tetragonal TaO2(110) covered by orthorhombic Co2Si(001) by ML-r2SCAN+rVV10 (remark: this method failed a lab check) → work of separation 1.99 J m⁻²
SrU2S6 (space group P-31m) by ML-r2SCAN and r2SCAN+rVV10 → static relative permittivity 13.9
amorphous Si45Sr27Al21Li7 oxide by ML-r2SCAN+rVV10 (remark: a learned potential made the glass) → mass density (ρ) 3.12 g/cm^3
P4/mmm CoPt(001) on P2/c MgWO4(010) by ML-r2SCAN+rVV10 with HSE06 band edges (remark: this method failed a lab check) → electron injection barrier 0.57 eV
67.3In2O3–9.7Bi2O3–14.2BaO–8.8SnO2 glass (mol%) by ML-r2SCAN+rVV10 (remark: a learned potential made the glass) → elastic modulus 88 GPa
NiTa2O6 (space group P42/mnm), (110) surface, from the bulk band edges by ML-r2SCAN+U → ionization potential 7.96 eV
amorphous Hf38Mg33Ti29 oxide by ML-r2SCAN+rVV10 (remark: a learned potential made the glass) → mass density (ρ) 6.21 g/cm^3
Ni3Pd2Cu2Si4 (space group Pnnm) by ML-r2SCAN meta-GGA → E_form -0.41 eV atom⁻¹